compound	space group	theory	reflectance (dip in reflectance) [%]
Dy$_2$Ir$_2$Sn	P4/mbm, No. 127	ML-r²SCAN	50.2
Hf$_6$CrFe$_3$S	Immm, No. 71	ML-r²SCAN	49.0